A machine-learned model estimated all of the following values to approximate the stated functional; they are not calculations or measurements. Some random noise has been added.

For the O_i defect at the RhSi/SiGe(001) interface (remark: an idealized interface), ML-estimated DFT (r2SCAN) gives the segregation energy (negative when the best interface site is more stable than a site inside the semiconductor) as about -0.97 eV.
ML-estimated DFT (r2SCAN) | an extra Au atom between lattice sites at the interface that Ge(001) forms with Sn (remark: an idealized interface) | energy of segregation (dopant at the optimal interface site minus dopant in the semiconductor) | -3.4 eV
Note on an interface between Zr$_{2}$Si and Si(111) containing the Na interstitial (remark: an idealized interface): interfacial segregation energy (energy at the preferred interface site, taking the semiconductor interior as zero) with ML-estimated DFT (r2SCAN) is -0.6 eV.
When one B atom in place of a host Si atom located at the SiGe(110)/SrSi boundary (remark: an idealized interface) is treated with ML-estimated DFT (r2SCAN), the segregation energy per dopant atom is -0.5 eV.
We consider substitutional Mg on the Si site at the interface of Si(110) with an overlayer of Er$_{3}$Si$_{5}$ (remark: an idealized interface), for which the ML-estimated DFT (r2SCAN) interface segregation energy is -2.92 eV.
The ML-estimated DFT (r2SCAN) value of the best-site segregation energy (interface minus semiconductor interior) for interstitial Mn at the interface of Tl on Ge(001) (remark: an idealized interface) is -1.2 eV.
For the P_Si substitutional defect placed at the VGe$_{2}$-on-Si(001) interface (remark: an idealized interface), the dopant segregation energy (positive if the dopant prefers the semiconductor interior to every interface site) expected from ML-estimated DFT (r2SCAN) is -1.12 eV.
With ML-estimated DFT (r2SCAN), the bulk-to-interface transfer energy (dopant energy at the best interface site minus that in the semiconductor) for an extra F atom between lattice sites at the interface between LaSe and SiGe(001) (remark: an idealized interface) is about -2.7 eV.
